Surrogate-model predictions

| formula | method | remark | result |
|---|---|---|---|
| Fd-3m YPt2(111) on top of P4/mmm NbIr(110) | surrogate r2SCAN+rVV10 | - | separation work 4.2 J/m2 |
| Fddd TiSi2(010) on top of P4/nmm Ta2Se(001) | surrogate r2SCAN+rVV10 | - | separation work 0.6 J/m2 |
| P63/mmc Tm(10-10) on top of P63/mmc MoSe2(0001) | surrogate r2SCAN+rVV10 | this method failed a lab check: work of separation | separation work 1.6 J/m2 |
| Fm-3m KCl(100) on top of Pnma PbBr2(100) | surrogate r2SCAN+rVV10 | - | separation work 0.2 J/m2 |
| Pnma Mg2SiO4(100) on top of Fdd2 Sr3P4(010) | surrogate r2SCAN+rVV10 | - | separation work 0.9 J/m2 |
| P42/n Nb3Si(100) on top of R-3c Fe2O3(01-12) | surrogate r2SCAN+rVV10 | this method failed a lab check: work of separation | separation work 2.6 J/m2 |
| Al(111)–TaN-terminated TaN(0001) (ε-TaN structure) interface | surrogate r2SCAN+rVV10 | this method has passed no lab check, and failed one on pairs that react | ideal work of separation (W_sep) 2.2 J/m2 |
| Cmcm TiSi2(001) on C2/m Nb6C5(021) | surrogate r2SCAN+rVV10 | - | separation work 2.9 J/m2 |
| Fm-3m Cu(100) on top of Pmc21 AlGaN2(010) [wurtzite (10-10)] | surrogate r2SCAN+rVV10 | this method failed a lab check: work of separation | separation work 2.1 J/m2 |
| I4/mmm Hf3Te2(001) on top of Pm-3m ZrIr3(100) | surrogate r2SCAN+rVV10 | - | separation work 1.8 J/m2 |
| Fm-3m Pb(100) on top of R-3m Bi2Se3(0001) | surrogate r2SCAN+rVV10 | this method failed a lab check: work of separation | separation work 0.4 J/m2 |
| Be(0001)–SrMoO4(112) (scheelite structure) interface | surrogate r2SCAN+rVV10 | this method failed a lab check: a work of adhesion's change between two substrates | ideal work of separation (W_sep) 0.8 J/m2 |
| P-4m2 HgCdTe2(112) [zincblende (110)] on top of Fm-3m MgS(100) | surrogate r2SCAN+rVV10 | - | separation work 0.2 J/m2 |
| Cu(111)–CeO2(111) (fluorite structure) interface | surrogate r2SCAN+rVV10 | this method failed a lab check: a work of adhesion's change between two substrates | ideal work of separation (W_sep) 1.4 J/m2 |
| Cmmm Ta5B6(010) on top of Pn-3m SiC2N4(110) | surrogate r2SCAN+rVV10 | this method failed a lab check: work of separation | separation work 0.8 J/m2 |
| P63/mmc Nb2GaC(0001) on top of C2/c SnNb2O6(100) | surrogate r2SCAN+rVV10 | this method failed a lab check: work of separation | separation work 1.6 J/m2 |